Surrogate-model predictions

Formula; Symmetry; Case; Functional; Remark; Result
GeO2; -; +3 state of interstitial La atoms, rutile; ML-estimated r2SCAN; -; kinetic barrier to long-range diffusion 1.93 eV
InGaZnO4; P2/m; Y on Ga's site next to a vacancy of Zn, an ordered alloy; estimated HSE06; -; binding energy of the complex formed via Y_Ga(0) + v_Zn(+1) → Y_Ga–v_Zn(+1) 0.52 eV
wurtzite AlN; -; tellurium substituting for nitrogen beside substitutional carbon on the aluminum sublattice; estimated HSE06; shallow levels aren't counted; transition level above valence band (-2/-4) 5.35 eV
monoclinic HfO2; -; F atom at an interstitial site next to interstitial N; ML-estimated HSE06; -; complex binding energy for total charge -2 0.18 eV
cubic GaAs; -; one S atom in place of a host As atom next to Cl occupying one As site; ML-predicted HSE06; -; binding energy of the +1 complex 0.34 eV
3C-SiC; -; Hf on interstitial sites in charge state +1; surrogate HSE06; -; hopping barrier for long-range diffusion 1.86 eV
β-Ga2O3; -; Sn_Ga-Ta_Ga complex; ML-predicted HSE06; shallow levels aren't counted; position of the +2/+1 level above the VBM 3.46 eV
Hf0.5Zr0.5O2 in hafnia's polar orthorhombic form, with Hf and Zr in alternate (001) planes; -; Te at a site normally held by O directly beside a single Li atom replacing Zr; ML-estimated HSE06; shallow levels aren't counted; E(-1/-3) − E_VBM 2.85 eV